| Formula | Space group | System | Functional | Remark | Transition level ε(0/+) measured from the VBM [eV] |
|---|---|---|---|---|---|
| Sr6Y2Ga4O15 | C2 | La on Sr's site | ML-DD-RSH-CAM | further charges may be stable | 6.5 |
| Mg2HfS4 | Pnma, No. 62 | magnesium vacancy defect (VMg) | ML-HSE06 | further charges may be stable | 0.6 |
| BeS | F-43m, No. 216 | bromine on the sulfur site (BrS) | ML-HSE06 | further charges may be stable | 4.0 |
| stannite Ag2ZnSnS4 | - | chromium on the zinc site (CrZn) | ML-DD-RSH-CAM | further charges may be stable | 0.5 |